Estimated by a model fitted to DFT

Co(0001) on ThO2(110) (fluorite structure) by ML-r2SCAN+rVV10 (remark: this method failed a lab check: a work of adhesion's change between two substrates) => interfacial work of separation 1.1 J m⁻²
tetragonal MoO2(101)/LaPt2(111) by ML-r2SCAN+rVV10 => interfacial work of separation 2.8 J m⁻²
P63/mmc NiSb(0001) on Fm-3m LaSb(100) by ML-r2SCAN+rVV10 => interfacial work of separation 2.2 J m⁻²
BaAg2(011)/BaCu2S2(001) by ML-r2SCAN+rVV10 (remark: this method failed a lab check: work of separation) => interfacial work of separation 1.5 J m⁻²
NbAs2(001)/LiC(101) by ML-r2SCAN+rVV10 (remark: this method failed a lab check: work of separation) => interfacial work of separation 1.3 J m⁻²
hexagonal Co(10-10)/PtSi(100) by ML-r2SCAN+rVV10 => interfacial work of separation 3.5 J m⁻²
RuO2(110)/AuI(001) by ML-r2SCAN+rVV10 (remark: this method failed a lab check: work of separation) => interfacial work of separation 0.4 J m⁻²
PtSn(10-11)/Li3Sb(111) by ML-r2SCAN+rVV10 (remark: this method failed a lab check: work of separation) => interfacial work of separation 1.7 J m⁻²
Pd20Te7(01-12)/NiB(111) by ML-r2SCAN+rVV10 => interfacial work of separation 2.5 J m⁻²
I4/mmm Ba2PbO4(001) on F-43m CdTe(100) by ML-r2SCAN+rVV10 => interfacial work of separation 0.5 J m⁻²
AuSn(0001)/HfS2(0001) by ML-r2SCAN+rVV10 (remark: this method failed a lab check: work of separation) => interfacial work of separation 0.5 J m⁻²
TiN(100)/Fe2B(211) by ML-r2SCAN+rVV10 => interfacial work of separation 2.3 J m⁻²
PdAs2(100)/Cu3Au(100) by ML-r2SCAN+rVV10 => interfacial work of separation 2.5 J m⁻²
P4/mbm V3B2(201) on Fm-3m NaBr(110) by ML-r2SCAN+rVV10 (remark: this method failed a lab check: work of separation) => interfacial work of separation 0.9 J m⁻²
Cr(110)/HfO2(210) (polar orthorhombic hafnia structure) stack by ML-r2SCAN+rVV10 (remark: this method failed a lab check: a work of adhesion's change between two substrates) => interfacial work of separation 1.7 J m⁻²
Fe3C(110)/Ta2AlC(0001) by ML-r2SCAN+rVV10 => interfacial work of separation 4.8 J m⁻²
Pm-3m ScPt(111) on Pnnm CrB4(001) by ML-r2SCAN+rVV10 => interfacial work of separation 3.2 J m⁻²
Ir(001)/ReB2(11−20) (rhenium diboride structure) stack by ML-r2SCAN+rVV10 (remark: this method has passed no lab check, and failed one on pairs that react) => interfacial work of separation 5.8 J m⁻²
LaPt2(111)/YIr2(111) by ML-r2SCAN+rVV10 => interfacial work of separation 4.2 J m⁻²
R32 Ni3Se2(11-20) on Pa-3 PdAs2(110) by ML-r2SCAN+rVV10 => interfacial work of separation 2.6 J m⁻²
Pm-3m YAg(110) on Pm-3m Pd3Sn(111) by ML-r2SCAN+rVV10 => interfacial work of separation 2.9 J m⁻²
Mo(100)/ZrNi3(0001) by ML-r2SCAN+rVV10 => interfacial work of separation 4.2 J m⁻²
PdCoO2(0001)/TiO2(101) [P42/mnm] by ML-r2SCAN+rVV10 (remark: this method failed a lab check: work of separation) => interfacial work of separation 2.2 J m⁻²
Pt2B(0001)/InSe(0001) [P63/mmc] by ML-r2SCAN+rVV10 (remark: this method failed a lab check: work of separation) => interfacial work of separation 1 J m⁻²